| compound | symmetry | case | functional | result |
|---|---|---|---|---|
| GaAlP2 | P-4m2 | (112) surface, from the bulk band edges | ML-r²SCAN | VBM depth below vacuum 5.74 eV |
| HfPdVGa | F-43m | - | ML-r²SCAN | plasma energy 2.25 eV |
| Nd$_{6}$InSnCN | Pm, No. 6 | - | ML-r²SCAN | plasma energy 1.68 eV |
| ZrAg–GaP(110) interface | - | - | ML-r²SCAN | interface energy per unit area -0.73 J/m^2 |